# Estimates from a network trained on simulations for known or invented materials (not calculations)

an ML model of a dielectric-dependent hybrid + spin-orbit coupling run on KSb0.75Ta0.25O3/Sr0.5Ba0.5TiO3 heterostructure, strained to BiAl0.75Ga0.25O3 (001) (remark: this method failed a lab check) finished: barrier height for holes going from the first layer to the second layer = -1.1 eV